Machine-learning estimates, not calculations

| crystal | method | remark | work of separation W_sep [J/m^2] |
|---|---|---|---|
| rhombohedral PdCoO₂ (011̄5) on top of orthorhombic SrCaGe (001) | ML-estimated r²SCAN+rVV10 | this method failed a lab check: work of separation | 2.37 |
| interface between Au (111) and FeB-type ZrSi (210) | ML-estimated r²SCAN+rVV10 | this method has passed no lab check, and failed one on pairs that react | 2.52 |
| hexagonal MgB₂ (101̄1) on top of cubic LaTe (100) | ML-estimated r²SCAN+rVV10 | - | 1.64 |
| MAX-phase Ti₂GaN (0001) on top of hexagonal Ru₇B₃ (101̄0) | ML-estimated r²SCAN+rVV10 | - | 5.77 |
| cubic HfRu (110) on top of orthorhombic YGe₃ (010) | ML-estimated r²SCAN+rVV10 | - | 3.78 |
| hexagonal Ta₂AlC (0001) on top of hexagonal ZrB₂ (101̄1) | ML-estimated r²SCAN+rVV10 | - | 4.61 |
| cubic YB₆ (111) on top of C40 TaGe₂ (0001) | ML-estimated r²SCAN+rVV10 | - | 2.43 |
| Fm-3m PtSn2(111) on Pm-3m YbIn(111) | ML-estimated r²SCAN+rVV10 | - | 1.67 |